Output of a DFT surrogate for possibly hypothetical materials (not calculations):

compound & symmetry & method & estimated direct band gap [eV] \\
\hline
C4F3Br2NS & P2_1/c & ML-r2SCAN+rVV10 & 3.22 \\